compound, symmetry, case, method, remark, result
"tetragonal FePt(100) deposited on cubic SrZrO3(110), lattice match 3", -, -, ML-r²SCAN+rVV10 with HSE06 band edges, this method failed a lab check, electron injection barrier 1.18 eV
Mn4B6O13, I-43m, -, ML-HSE06, -, electronic dielectric constant 3.08
In(101)/Ta-terminated Ta2N(10−11) interface, -, -, ML-r²SCAN+rVV10, this method failed a lab check, reversible work per unit area to separate the interface into two free surfaces 3.10 J m⁻²
monolayer HfS2 on Ti2CCl2, -, -, ML-r²SCAN+rVV10, -, rigid work of separation 0.24 J m⁻²
glassy Fe81Ta14P5, -, -, ML-r2SCAN, a learned potential made the glass, formation energy E_f 0.06 eV atom⁻¹
C12H14CoF2N2O8, C2/m, -, ML-r²SCAN+rVV10, -, predicted energy gap 1.66 eV
"junction between Zn0.375Cd0.625Se and AlAs0.0625P0.75Sb0.1875, coherently strained to (001)-oriented InP", -, -, ML-HSE06 + SOC, this method failed a lab check, valence band lineup (first layer measured from the second layer) -0.64 eV
NbON, P21/c, -, ML-r2SCAN, -, electronic dielectric constant 9.4
Si0.57Ta0.43O1.61N0.4 glass, -, -, ML-r2SCAN, a learned potential made the glass, predicted energy gap including band tails 2.69 eV
Ti2Al3Ge, Amm2, (111) surface, ML-RPBE, -, H adsorption energy (RPBE) -0.43 eV
AgYTe2, P-3m1, -, "ML-r²SCAN+rVV10, quasi-harmonic to first order", -, r²SCAN orientation-averaged coefficient of linear thermal expansion at room temperature 17.9 ppm/K
MnFe3Se4, Cm, -, ML-r²SCAN+U, without LO-TO splitting, highest optical phonon frequency at Γ 260 cm-1
Ag2WF8, P-43m, -, ML-HSE06, -, predicted energy gap 3.76 eV
Mg2RuIrSi2(001) surface, P-4m2, -, ML-RPBE, -, OH adsorption energy (RPBE) -1.12 eV
Zr11Ir4, Fm-3m, "diffusion of interstitial zirconium, path: the easiest", ML-r²SCAN on a learned potential's paths, -, migration energy barrier 0.96 eV
CaTe2O5(010) surface, P21/c, from the bulk band edges, ML-r2SCAN, -, ionization potential 6.90 eV